These calculated values have been blurred a little, so none is exact

approximate HSE run on 4H-SiC in P63mc, Be on Si's site next to N on C's site finished: (0/−1) charge transition level above the VBM = 0.62 eV
approximate HSE run on HfZrO4 in Pc, #7, Si_{Hf}-N_{O} pair, alloy in an ordered configuration (remark: N_O–Si_Hf(+4) has rearranged away from the named sites) finished: (+4/+3) charge transition level above the VBM = 1.22 eV